Au(001) on a scheelite-type CaWO₄(112) substrate by ML-r2SCAN+rVV10 with HSE06 band edges -> Ec − EF at the interface 1.97 eV